BaH2P2O6·2H2O (space group C2221), (001) surface | ML-DFT (r2SCAN) | ionization potential (IP): 7.03 eV
KHfSiHg2P7 (011) (space group P-1, no. 2) | an ML model of the study of adsorption in HSE06+D4 (starting from r²SCAN's structures) | CO adsorption energy (HSE06+D4): -0.52 eV